Nb2VO5 (Pca21), (010) facet, from the bulk band edges
functional: ML-HSE06
ionization energy: 5.05 eV

In3Sb5O12 (I-43m), (211) surface, from the bulk band edges
functional: ML-HSE06
ionization energy: 6.64 eV

Sr3ZnAg6As2Se12 (Pmn21), (100) facet, from the bulk band edges
functional: ML-r2SCAN
ionization energy: 5.05 eV

sodium germanate (Cmc21), (131) facet, from the bulk band edges
functional: ML-r2SCAN
ionization energy: 5.82 eV

NaTaO2 (P63/mmc), (10-12) facet, from the bulk band edges
functional: ML-HSE06
ionization energy: 3.79 eV

SrLaAuTe3 (Cmcm), (021) facet, from the bulk band edges
functional: ML-r²SCAN+rVV10
ionization energy: 5.32 eV

GeSb2O7 (P42/m), (100) facet, from the bulk band edges
functional: ML-HSE06
ionization energy: 9.76 eV

CaMg6MnO8 (P4/mmm), (110) facet, from the bulk band edges
functional: ML-HSE06
ionization energy: 3.95 eV

chlorogermane (P1), (10-2) facet, from the bulk band edges
functional: ML-r²SCAN+rVV10
ionization energy: 7.48 eV

Ba2NdCu2NbO8 (I4/mcm), (310) facet, from the bulk band edges
functional: ML-HSE06
remark: 4f levels left out
ionization energy: 6.12 eV

wurtzite-stannite Ag2HgSnS4, (010) facet, from the bulk band edges
functional: ML-HSE06
ionization energy: 6.02 eV

RbAc3F10 (Fm-3m), (100) facet, from the bulk band edges
functional: ML-r2SCAN
ionization energy: 7.60 eV